Surrogate-model predictions

* I-42m Ag2BaGeS4(001) on Fm-3m KCl(100): surrogate r²SCAN+rVV10 work of separation 0.3 J/m2
* P63/mmc Nb2AlC(0001) on Cmcm VB(001): surrogate r²SCAN+rVV10 work of separation 5.4 J/m2
* CaMg2N2(10-11)/ScTaO4(010) stack: surrogate r²SCAN+rVV10 work of separation 1.2 J/m2
* Ti3InN(111)/Zn2V2O7(110) stack: surrogate r²SCAN+rVV10 (remark: this method failed a lab check: work of separation) work of separation 3 J/m2